Surrogate-model predictions

With estimated HSE06, we obtain for an extra, interstitial F atom paired with a Ga interstitial in wurtzite GaN a binding energy of the neutral pair of 3.63 eV.